Learned estimates of DFT results for known or invented materials:

When monoclinic Rb₂GeSe₃ in C2/m is calculated with ML-r2SCAN, the Young's modulus is 16.1 GPa.
When tetragonal V₅Ge₄ in P4₁2₁2 is calculated with ML-r2SCAN, the highest plasma frequency is 1.45 eV.
We ran ML-r2SCAN on tetragonal Hf₅CoZn₄ in P4/mmm and found that its states at Fermi level with spin-orbit coupling is 0.388 per eV per atom.
We ran ML-r²SCAN+U on Sr2CoSbO6 in P21/c and found that its lead of parallel spins over the best other order is -23 meV per magnetic atom.
When monoclinic Cs₂MnCdI₄Cl₂ in P2₁ is calculated with ML-r²SCAN+rVV10, the electron density of states mass is 0.43 m_e.
When hexagonal ordered Sr₀.₅Ca₀.₅Hf₂Ta₂B in P6/mmm is calculated with ML-r2SCAN, the interband ε2 (2 eV) is 16.9.
When orthorhombic ordered NaMg₀.₅Zn₀.₅Sb in Ibam is calculated with ML-r²SCAN+rVV10 shifted to the HSE06 gap, the efficiency of an ideal solar cell 0.5 μm thick by direct absorption is 14.1 %.
When rhombohedral GeSb₂Te₄ (0001) with a NaCl-type InTe (111) overlayer is calculated with ML-r²SCAN+rVV10, the shortest distance across is 3.19 Å.